Estimates, from a fitted model

For each compound: ML-estimated E_g [eV]; ML-estimated Debye temperature θ_D [K]; ML-estimated optical dielectric constant; ML-estimated thermal conductivity [W/(m K)]
MgAg2SnS4: 2.2 226 5.4 0.90
YSbO4 [C2/c]: 4.3 473 3.80 5.2
ZnTeO4 [#13]: 3.3 465 3.99 9.1
Rb2P2S6 [Immm]: 2.9 172 3.86 1.28
Zn2IrSeO7: 1.8 344 4.54 2.93
SnAg2CdSe4: 1.1 167 7.9 0.80
Pb0.98Ga0.02S: 0.51 188 17.2 1.90
GaBe2LiS4: 4.2 477 4.79 11.3
Cu2Na2O3: 1.5 370 4.29 4.11
Y0.9Sm0.1SeBO2: 3.3 274 3.83 3.30
Ga2NiSe4: 1.2 215 8.2 3.68
KAlMo2O8: 4.1 340 3.19 2.85
Zn0.6Mg0.4CrH10O9: 3.2 375 2.76 1.50
Ge(IO3)2: 3.9 261 3.93 2.99
Bi2As2Te3S3 [R3m]: 0.47 182 22.4 0.65
Dy4Hf(TeO)4: 0.9 235 7.7 1.80
In2Cd2Al2Sb2Te11: 1.1 160 10.5 0.455
K2Hg3(SnO4)2: 2.7 223 3.79 1.65
ordered K0.5Li0.5I: 5.7 147 3.08 0.94
MgGeSb2: 0.9 233 12.3 6.5
Zn0.92Ni0.08O: 3.3 423 3.80 13.5
TeSe0.96S0.04: 1.0 154 15.9 1.29
Al4Sr6B14O33: 5.6 510 2.77 2.96
InAg1.75Sb2.3As3.45Se11: 1.2 174 13.6 0.501